## La0.5Y0.5ScO3/Sr0.5Pb0.5TiO3 on La0.5Y0.5ScO3(001)
an ML model of a dielectric-dependent hybrid with spin–orbit coupling results
remark: this method failed a lab check
hole barrier from the first layer into the second: -1.00 eV

## β-(Al$_x$In$_{1-x}$)$_2$O$_3$ (x = 0.75)/β-AlGaO$_3$ heterostructure grown on β-Al$_{0.5}$Ga$_{1.5}$O$_3$(010)
an ML model of a dielectric-dependent hybrid with spin–orbit coupling results
remark: this method failed a lab check
hole barrier from the first layer into the second: -0.23 eV

## β-Al$_{0.25}$In$_{0.5}$Ga$_{1.25}$O$_3$/β-AlIn$_x$Ga$_{1-x}$O$_3$ (x = 0.5) heterostructure grown on β-Lu$_2$O$_3$(010)
an ML model of a dielectric-dependent hybrid with spin–orbit coupling results
remark: this method failed a lab check
hole barrier from the first layer into the second: 0.19 eV

## Sr$_{0.5}$Pb$_{0.5}$Hf$_{0.25}$Ti$_{0.75}$O$_3$/La$_x$Bi$_{1-x}$ScO$_3$ (x = 0.5) heterostructure grown on GdScO$_3$(001)
an ML model of a dielectric-dependent hybrid with spin–orbit coupling results
remark: this method failed a lab check
hole barrier from the first layer into the second: 0.05 eV